Estimated by a model fitted to DFT

ML-r2SCAN+rVV10 gives HfN(100) [Fm-3m] deposited on Co<sub>2</sub>MnGa(110) [Fm-3m] a work of interfacial separation of 3.06 J/m2.
ML-r2SCAN+rVV10 gives P-1 HfZrO4(110) [baddeleyite (110)] on Pnma AlO2H(100) a work of interfacial separation of 1.09 J/m2.
ML-r2SCAN+rVV10 predicts that P63/mmc Hf(10-11) on Cmcm InPO4(112) (remark: this method failed a lab check: work of separation) has a work of interfacial separation of 2.96 J/m2.
ML-r2SCAN+rVV10 gives P63/mmc Mo2GaC(0001) on Cmcm CaTi2O4(010) a work of interfacial separation of 3.72 J/m2.
ML-r2SCAN+rVV10 gives Ta<sub>2</sub>GaC(0001) [P6<sub>3</sub>/mmc] deposited on V<sub>3</sub>Si(110) [Pm-3n] a work of interfacial separation of 4.81 J/m2.
ML-r2SCAN+rVV10 predicts that YGe(111) [Cmcm] deposited on CrB<sub>4</sub>(001) [Pnnm] has a work of interfacial separation of 2.75 J/m2.
ML-r2SCAN+rVV10 predicts that CuAu<sub>3</sub>(111) [Pm-3m] deposited on TaN(10-11) [P-6m2] has a work of interfacial separation of 3.61 J/m2.
ML-r2SCAN+rVV10 gives Cu<sub>2</sub>GeTe<sub>3</sub>(010) [Imm2] deposited on ThSe<sub>2</sub>(101) [Pnma] (remark: this method failed a lab check: work of separation) a work of interfacial separation of 0.48 J/m2.
ML-r2SCAN+rVV10 predicts that Mo<sub>3</sub>Ga(100) [Pm-3n] deposited on YGa<sub>2</sub>(0001) [P6/mmm] has a work of interfacial separation of 3.38 J/m2.
ML-r2SCAN+rVV10 gives I4/mcm Pt3Ge(211) on Imm2 Cu2GeTe3(121) a work of interfacial separation of 1.7 J/m2.
ML-r2SCAN+rVV10 gives Co<sub>2</sub>MnAl(110) [Fm-3m] deposited on TiIr<sub>3</sub>(110) [Pm-3m] a work of interfacial separation of 5.13 J/m2.
ML-r2SCAN+rVV10 predicts that GeTe(100) [Fm-3m] deposited on NiO(100) [Fm-3m] has a work of interfacial separation of 0.84 J/m2.
ML-r2SCAN+rVV10 gives PrHg(110) [Pm-3m] deposited on RbHoO<sub>2</sub>(10-14) [R-3m] (remark: this method failed a lab check: work of separation) a work of interfacial separation of 1.15 J/m2.
ML-r2SCAN+rVV10 gives C2/m Zn2V2O7(111) on I-42d CaGeN2(110) a work of interfacial separation of 1.35 J/m2.
ML-r2SCAN+rVV10 predicts that NbP(101) [I4<sub>1</sub>md] deposited on AuSn<sub>4</sub>(001) [Ccce] has a work of interfacial separation of 1.86 J/m2.
ML-r2SCAN+rVV10 gives CaCd<sub>2</sub>P<sub>2</sub>(10-11) [P-3m1] deposited on K<sub>2</sub>Se<sub>3</sub>(110) [Cmc2<sub>1</sub>] a work of interfacial separation of 0.56 J/m2.
ML-r2SCAN+rVV10 predicts that Nb(110) [Im-3m] deposited on Si<sub>2</sub>CN<sub>4</sub>(100) [Aea2] (remark: this method failed a lab check: work of separation) has a work of interfacial separation of 2.49 J/m2.
ML-r2SCAN+rVV10 predicts that MnIr(112) [P4/mmm] deposited on HoMg(100) [Pm-3m] has a work of interfacial separation of 3.55 J/m2.
ML-r2SCAN+rVV10 gives LuS(100) [Fm-3m] deposited on NaMgF<sub>3</sub>(101) [Pnma] (remark: this method failed a lab check: work of separation) a work of interfacial separation of 1.22 J/m2.
ML-r2SCAN+rVV10 predicts that Ba<sub>3</sub>SnO(100) [Pm-3m] deposited on TiN(100) [Fm-3m] has a work of interfacial separation of 1 J/m2.
ML-r2SCAN+rVV10 predicts that PrH<sub>2</sub>(111) [Fm-3m] deposited on Nb<sub>5</sub>Se<sub>4</sub>(100) [I4/m] has a work of interfacial separation of 0.91 J/m2.
ML-r2SCAN+rVV10 gives ZrH<sub>2</sub>(101) [I4/mmm] deposited on LaSe(100) [Fm-3m] a work of interfacial separation of 1.1 J/m2.
ML-r2SCAN+rVV10 gives Fm-3m La(111) on Im-3m Fe(110) a work of interfacial separation of 3.15 J/m2.
ML-r2SCAN+rVV10 predicts that Fm-3m LaMg3(110) on P6/mmm TaB2(10-11) has a work of interfacial separation of 2.56 J/m2.
ML-r2SCAN+rVV10 gives Rh(110) [Fm-3m] deposited on GaN(100) [F-43m] (remark: this method failed a lab check: work of separation) a work of interfacial separation of 4.14 J/m2.
ML-r2SCAN+rVV10 gives P-6m2 WC(10-10) on Amm2 BaTiO3(010) (remark: this method failed a lab check: work of separation) a work of interfacial separation of 1.26 J/m2.
ML-r2SCAN+rVV10 gives LaPd<sub>3</sub>(100) [Pm-3m] deposited on CdF<sub>2</sub>(110) [Fm-3m] (remark: this method failed a lab check: work of separation) a work of interfacial separation of 2 J/m2.
ML-r2SCAN+rVV10 gives Be(0001) [P6<sub>3</sub>/mmc] deposited on Sr<sub>2</sub>TiO<sub>4</sub>(001) [I4/mmm] (remark: this method failed a lab check: work of separation) a work of interfacial separation of 1.31 J/m2.
ML-r2SCAN+rVV10 gives Cu(111) [Fm-3m] deposited on YPo(100) [Fm-3m] a work of interfacial separation of 1.6 J/m2.
ML-r2SCAN+rVV10 predicts that Pbcn AlTaO4(010) on R-3m RbSmSe2(0001) has a work of interfacial separation of 0.29 J/m2.
ML-r2SCAN+rVV10 predicts that HfSi(210) [Pnma] deposited on Na<sub>2</sub>HgO<sub>2</sub>(001) [I4/mmm] (remark: this method failed a lab check: work of separation) has a work of interfacial separation of 0.88 J/m2.
ML-r2SCAN+rVV10 gives Pd(111) [Fm-3m] deposited on Sb<sub>2</sub>Te<sub>2</sub>Se(0001) [R-3m] (remark: this method failed a lab check: work of separation) a work of interfacial separation of 1.57 J/m2.